Predictions of a model fitted to DFT for possibly hypothetical materials

Formula  Symmetry  Method  Result
SrZnN$_{2}$  C2/m  ML-r2SCAN and HSE06  high-frequency relative permittivity 5.5
Ba$_{4}$CaBi$_{2}$SeO$_{13}$  P-1  ML-r2SCAN meta-GGA  r2SCAN high-frequency relative permittivity 4.6
CdCr$_{2}$O$_{4}$  Fd-3m  ML-HSE06 hybrid DFT  high-frequency relative permittivity 4.5
InTaN2  Pna21  ML-r2SCAN meta-GGA  r2SCAN high-frequency relative permittivity 8
CuSb$_{2}$F$_{12}$  F-43m  ML-HSE06 hybrid DFT  high-frequency relative permittivity 2.0
K$_{2}$Zn$_{3}$Te$_{4}$  Ibam  ML-HSE06 hybrid DFT  high-frequency relative permittivity 5.7
Mg2O3  R-3  ML-HSE06 hybrid DFT  high-frequency relative permittivity 2.8
MoBO₃  P6₃/m  ML-HSE06, on the structure from r2SCAN  high-frequency relative permittivity 3.7
V$_{5}$AsP$_{4}$Pb$_{2}$O$_{20}$F$_{5}$  R3m  ML-HSE06 hybrid DFT  high-frequency relative permittivity 3.5
K$_{5}$Hf$_{3}$Sc$_{2}$Cu$_{5}$Se$_{15}$  P3$_{1}$21  ML-r2SCAN meta-GGA  r2SCAN high-frequency relative permittivity 7.1
MgTa$_{2}$O$_{4}$  Pnnm  ML-HSE06 hybrid DFT  high-frequency relative permittivity 7.2
Ag$_{2}$BeSnO$_{4}$  I-4  ML-r2SCAN meta-GGA  r2SCAN high-frequency relative permittivity 5.2
SrCuTa$_{2}$O$_{7}$  P2$_{1}$3  ML-r2SCAN and HSE06  high-frequency relative permittivity 4.2
SrMoF$_{5}$  C2/c  ML-HSE06 hybrid DFT  high-frequency relative permittivity 2.1
KSnCl2F  P21/m  ML-HSE06 hybrid DFT  high-frequency relative permittivity 3.1
DyCuO2  R-3m  ML-r2SCAN meta-GGA  r2SCAN high-frequency relative permittivity 4.7
VOF3  Imm2  ML-r2SCAN meta-GGA  high-frequency relative permittivity 2.7
NaCaUCl$_{6}$  P-31c  ML-HSE06 hybrid DFT  high-frequency relative permittivity 2.8
Ba$_{2}$GeO$_{4}$  P2$_{1}$/c  ML-r2SCAN meta-GGA  r2SCAN high-frequency relative permittivity 3.4
NaCu$_{3}$TiSe$_{4}$  P-43m  ML-HSE06 hybrid DFT  high-frequency relative permittivity 5.7
Rb$_{2}$Au$_{2}$Se$_{3}$  C2/c  ML-HSE06 hybrid DFT  high-frequency relative permittivity 5.2
Mg$_{4}$SiN$_{4}$  P2$_{1}$/c  ML-r2SCAN meta-GGA  r2SCAN high-frequency relative permittivity 4.6
CsKBeH$_{4}$  Cmcm  ML-HSE06 hybrid DFT  high-frequency relative permittivity 2.7
FeRuTaO$_{6}$  P2$_{1}$2$_{1}$2$_{1}$  ML-HSE06 hybrid DFT  high-frequency relative permittivity 7.3
La$_{4}$Sc$_{3}$GaO$_{12}$  P2$_{1}$/c  ML-r2SCAN meta-GGA  high-frequency relative permittivity 4.6
Zn$_{2}$NiTeO$_{6}$  C2/c  ML-r2SCAN+U and HSE06  high-frequency relative permittivity 3.8
Sr$_{3}$TiHf$_{2}$O$_{9}$  P-3m1  ML-r2SCAN meta-GGA  high-frequency relative permittivity 4.5
CdZn3V4Ge4N12  P1  ML-r2SCAN meta-GGA  r2SCAN high-frequency relative permittivity 9
CaMnO$_{3}$  R-3  ML-PBE0  high-frequency relative permittivity 4.8
Nd$_{4}$N$_{2}$Se$_{3}$  C2/c  ML-r2SCAN meta-GGA  high-frequency relative permittivity 7.1
Mg$_{3}$Ti$_{3}$As$_{2}$P$_{4}$O$_{24}$  Cc  ML-r2SCAN meta-GGA  r2SCAN high-frequency relative permittivity 3.4
ZrP2Se7  Fddd  ML-r2SCAN meta-GGA  high-frequency relative permittivity 6.8